Calculated results with some random noise added

Compound	Symmetry	Case	Method	Remark	Result
monoclinic hafnium oxide	P2_1/c	C(O)–Nb(Hf) center	approximate HSE06	C_O–Nb_Hf(+5) may not be converged	transition level above valence band (+5/+4) 2.77 eV
zinc-blende SiGe	F-43m	B on Si's site next to a vacancy of Ge, an ordered alloy	approximate HSE06	B_Si–v_Ge(0) can rearrange into a lower defect; B_Si(-1) can rearrange into a lower defect; v_Ge(0) can rearrange into a lower defect	binding energy (positive if they attract) (B_Si(-1) + v_Ge(0) + h⁺ → B_Si–v_Ge(0)) 0.71 eV
gallium phosphide	-	Cd(Ga)–Mg(Ga) center	approximate HSE06	-	binding energy (positive if they attract) (between neutral defects) 0.62 eV
4H-silicon carbide	-	Cl(C)–Si(C) center	approximate HSE06	-	binding energy (positive if they attract) (between neutral defects) -0.11 eV
beta-Ga2O3	C2/m	Sn on Ga's site next to a vacancy of O	approximate HSE06	at or just beyond a band edge in HSE06	transition level above valence band (+1/-1) 4.37 eV
alpha-Al2O3	R-3c	F on O's site next to La on Al's site	approximate HSE06	some electrons of F_O–La_Al(-2) may be the host's own	transition level above valence band (-1/-2) 6.92 eV
gallium nitride	-	C(Ga)–Li(Ga) center	approximate HSE06	-	binding energy (positive if they attract) (C_Ga(+1) + Li_Ga(0) → C_Ga–Li_Ga(+1)) 1.25 eV
silicon	-	Ge interstitial migration, q = +2	approximate r²SCAN	In r2SCAN, at the highest saddle, a mostly empty level lies below the host's valence edge, so the defect may not quite hold this charge there	migration barrier (in all three dimensions) 1.7 eV